# Estimates from a network trained on simulations (not first-principles results)

[ML-HSE06 + SOC] In0.1875Ga0.8125P0.1875Sb0.8125/Al0.125Ga0.875Sb on InP(001) (remark: this method failed a lab check): electron barrier from the first layer into the second = 0.20 eV
[ML-HSE06 + SOC] In₀.₁₈₇₅Ga₀.₈₁₂₅As₀.₇₅P₀.₂₅/Al₀.₅₆₂₅Ga₀.₄₃₇₅As₀.₄₃₇₅P₀.₅₆₂₅ heterostructure, (001) orientation, at the in-plane lattice constant of GaAs (remark: this method failed a lab check): electron barrier from the first layer into the second = 0.11 eV
[ML-HSE06 + SOC] GaSb₀.₆₂₅P₀.₃₇₅/GaP heterostructure, (001) orientation, at the in-plane lattice constant of GaSb (remark: this method failed a lab check): electron barrier from the first layer into the second = -0.34 eV
[ML-HSE06 + SOC] Ga₀.₃₇₅In₀.₆₂₅As/InP heterostructure, (001) orientation, at the in-plane lattice constant of In₀.₃₇₅Ga₀.₆₂₅As (remark: this method failed a lab check): electron barrier from the first layer into the second = 0.36 eV
[ML-HSE06 + SOC] Al₀.₅In₀.₅As/MgS₀.₂₅Se₀.₄₃₇₅Te₀.₃₁₂₅ heterostructure, (001) orientation, at the in-plane lattice constant of In₀.₄₃₇₅Ga₀.₅₆₂₅Sb (remark: this method failed a lab check): electron barrier from the first layer into the second = 0.83 eV
[ML-HSE06 + SOC] GaAs/Al₀.₆₂₅Ga₀.₃₇₅As₀.₆₈₇₅P₀.₃₁₂₅ heterostructure, (001) orientation, at the in-plane lattice constant of GaAs (remark: this method failed a lab check): electron barrier from the first layer into the second = 0.14 eV
[ML-HSE06 + SOC] Ga₀.₁₂₅In₀.₈₇₅As/ZnTe heterostructure, (001) orientation, at the in-plane lattice constant of GaSb (remark: this method failed a lab check): electron barrier from the first layer into the second = 1.55 eV
[ML-HSE06 + SOC] In0.4375Al0.5625As0.75Sb0.25/Al0.25Ga0.75As0.75Sb0.25 on AlAs0.5Sb0.5(110) (remark: this method failed a lab check): electron barrier from the first layer into the second = -0.29 eV